1. BaIn2Sn8 intermetallic (C2/m): ML-DFT-r2SCAN plasmonic quality factor −ε1/ε2 at 633 nm 0.59
2. Y3MnPt12 intermetallic (P4/mmm): ML-DFT-r2SCAN plasmonic quality factor −ε1/ε2 at 633 nm 0.00